Surrogate-model predictions for materials that may not exist.

With ML-r2SCAN+rVV10 and r2SCAN, we obtain for In3AgP2S2 [Fmmm, No. 69] an electron Fröhlich coupling constant of 0.24.
Calculations on LuGaF6 [Fm-3m] with ML-r2SCAN yield an electron Fröhlich coupling constant of 4.
With ML-r2SCAN+rVV10 and r2SCAN, we obtain for GaPO3 [Cmc21, No. 36] an electron Fröhlich coupling constant of 2.6.
Calculations on RuVLiSi [F-43m, No. 216] with ML-r2SCAN yield an electron Fröhlich coupling constant of 0.17.
Calculations on Mg2CaInN3 [Fmm2] with ML-r2SCAN yield an electron Fröhlich coupling constant of 0.7.
With ML-r2SCAN+rVV10 and r2SCAN, we obtain for DyFrS2 [R-3m, No. 166] an electron Fröhlich coupling constant of 1.9.
With ML-r2SCAN, we obtain for SbS2 [Pna21, No. 33] an electron Fröhlich coupling constant of 1.3.
Calculations on Bi4Ba5O10F2 [Pc, No. 7] with ML-r2SCAN yield an electron Fröhlich coupling constant of 3.5.
Calculations on V4Li9SrRaN11 [P3m1, No. 156] with ML-r2SCAN yield an electron Fröhlich coupling constant of 2.9.
With ML-r2SCAN, we obtain for Na2Se [Fm-3m] an electron Fröhlich coupling constant of 1.3.
Calculations on Sb2S3 [Pnma] with ML-r2SCAN+rVV10 and r2SCAN yield an electron Fröhlich coupling constant of 1.4.
With ML-r2SCAN+rVV10 and r2SCAN, we obtain for RbAs [P212121, No. 19] an electron Fröhlich coupling constant of 1.4.
With ML-r2SCAN, we obtain for AlGaMgSe4 [I-4, No. 82] an electron Fröhlich coupling constant of 0.6.
With ML-r2SCAN, we obtain for Hf4ZrZn4O14 [Cc] an electron Fröhlich coupling constant of 2.0.
Calculations on Au2S3 [Imm2] with ML-r2SCAN+rVV10 and r2SCAN yield an electron Fröhlich coupling constant of 0.13.
Calculations on Zn2Sb2O7 [Fd-3m, No. 227] with ML-r2SCAN yield an electron Fröhlich coupling constant of 1.4.
Calculations on CdMgBa3Se2O3 [C2, No. 5] with ML-r2SCAN yield an electron Fröhlich coupling constant of 1.9.
With ML-r2SCAN, we obtain for AlInTe3 [P21/m, No. 11] an electron Fröhlich coupling constant of 0.7.
Calculations on NaH4VO8Se [Pmm2, No. 25] with ML-r2SCAN+rVV10 and r2SCAN yield an electron Fröhlich coupling constant of 8.
With ML-r2SCAN+rVV10 and r2SCAN, we obtain for ordered Rb0.25Na0.75As [P212121, No. 19] an electron Fröhlich coupling constant of 1.3.
With ML-r2SCAN+rVV10 and r2SCAN, we obtain for MgK6Se4 [P1, No. 1] an electron Fröhlich coupling constant of 2.1.
With ML-r2SCAN, we obtain for OsLa3O7 [Cmcm, No. 63] an electron Fröhlich coupling constant of 3.6.
With ML-r2SCAN, we obtain for TaO(PO4) (tantalum oxide phosphate) [P4/n, No. 85] an electron Fröhlich coupling constant of 3.6.
With ML-r2SCAN, we obtain for AgYCaF6 [P-31c, No. 163] an electron Fröhlich coupling constant of 5.
With ML-r2SCAN+rVV10 and r2SCAN, we obtain for NaAlF4 (sodium aluminum tetrafluoride) [P21/c, No. 14] an electron Fröhlich coupling constant of 4.
With ML-r2SCAN, we obtain for TlLi3B2O6 [Imm2, No. 44] an electron Fröhlich coupling constant of 2.4.
Calculations on Hf2Sc2O5S2 [C2/m, No. 12] with ML-r2SCAN yield an electron Fröhlich coupling constant of 2.1.
Calculations on KMgV3O9 [P-6c2] with ML-r2SCAN yield an electron Fröhlich coupling constant of 8.
Calculations on Li6UO6 (hexalithium uranate) [R-3m, No. 166] with ML-r2SCAN yield an electron Fröhlich coupling constant of 10.
With ML-r2SCAN, we obtain for LaWN3 (lanthanum tungsten nitride) [P21/m, No. 11] an electron Fröhlich coupling constant of 1.4.
With ML-r2SCAN+rVV10 and r2SCAN, we obtain for Mg3PN [Pm-3m] an electron Fröhlich coupling constant of 0.9.
Calculations on InCd2CoSe4 [I-42m, No. 121] with ML-r2SCAN yield an electron Fröhlich coupling constant of 0.6.